These calculated values have been blurred a little, so none is exact

- SiGe, ordered as zinc blende (the real alloy is random), mobile interstitial Co with charge +1, unpaired electrons: 2: approximate HSE06 long-range migration barrier (in all three dimensions) 0.69 eV
- SiC [P63mc], S migration by the vacancy mechanism, 4H, on Si's site, paired with a vacancy of Si, charge +1, unpaired electrons: 1: approximate HSE06 hopping barrier for long-range diffusion (within the (0 0 1) plane) 6.04 eV
- ZnO, +1 state of H in interstitial configuration, wurtzite: approximate r2SCAN rate-limiting migration barrier (in all three dimensions) 0.95 eV
- zinc-blende ZnSe, Cu in interstitial configuration carrying total charge +1: approximate r2SCAN migration energy (in all three dimensions) 0.37 eV